ML-r2SCAN and HSE06 gives Gd3Y5O12 (space group P1) a maximum polar-mode LO frequency ωLO of 617 cm^-1.

ML-r2SCAN+U and HSE06 predicts that VAl₃O₆ (space group R-3, No. 148) has a maximum polar-mode LO frequency ωLO of 854 cm^-1.